Estimated by a model fitted to DFT

Q: What does ML-HSE06 give for a complex of substitutional chlorine on the carbon sublattice and sulfur at a carbon site in 4H-SiC (P63mc) (remark: shallow levels aren't counted)?
A: The ε(+3/+1) − E_V is 1.87 eV.

Q: What does surrogate HSE06 give for Li on the Al site next to Mo at an Al site in theta-Al2O3 (remark: shallow levels aren't counted)?
A: The transition level above valence band (0/-1) is 2.97 eV.

Task: estimate the ML-estimated HSE06 result for the F_O-P_O pair in β-Ga2O3.
Answer: neutral binding energy 2.3 eV